Surrogate-model predictions for real and hypothetical materials (not first-principles results).

Calculations on Zn and Si on each other's sites in Rh8Zn3Si5 (space group Pm) (charge: 0) with ML-DFT-r2SCAN yield an energy to exchange two nearby atoms of 0.08 eV.

Calculations on MgPdAuGa (space group Pmmm) with ML-DFT-r2SCAN yield a shear modulus of 30.6 GPa.

With ML-r2SCAN with HSE06 band edges, we obtain for Mn on Sn's site in ZnSnAsP (space group I212121) (remark: further charges may be stable) a transition level above valence band (0/-1) of 0.31 eV.

With ML-r2SCAN+rVV10, we obtain for P63/mmc GaSe(0001) on P63/mmc BaAgP(11-20) (remark: this method failed a lab check) a work of separation of 0.38 J/m².

Calculations on a film of NbNi on a-ZrO2 with ML-DFT-r2SCAN (remark: a learned potential made the glass; this method failed a lab check) yield an effective work function of 4.00 eV.

With ML-DFT-HSE06, we obtain for C10H13NO (space group P21) an electronic permittivity of 2.66.

With ML-r2SCAN, from the Fermi surface, we obtain for MnNbAl2 (space group I4/mmm) a mean plasma frequency of 3.50 eV.

Calculations on Ba2Ag3Nb4Ge (space group P-4m2) with ML-DFT-r2SCAN yield a plasma frequency of 2.61 eV.

Calculations on a β-In0.25Ga1.75O3/β-Al1.25In0.5Ga0.25O3 heterostructure on β-In0.5Ga1.5O3(−201) with an ML model of a dielectric-dependent hybrid + SOC (remark: this method failed a lab check) yield an electron barrier from the first layer into the second of 0.72 eV.

Calculations on Hf2Nb4Si3BRu10 (space group P3m1) with ML-r2SCAN, quasi-harmonic to first order yield a mean linear thermal expansion at 300 K by r2SCAN of 6.8 10⁻⁶/K.

With ML-DFT-r2SCAN, we obtain for wurtz-stannite Cu2CdSiS4 a mean lattice thermal conductivity with one isotope of each element at 300 K by the Boltzmann equation in r2SCAN of 3.9 W/(m K).

Calculations on the a-Zr0.7Al0.3O1.13N0.48/1L-WS2 interface with ML-r2SCAN with hybrid band edges (remark: a learned potential made the glass; this method failed a lab check) yield an electron barrier of 1.24 eV.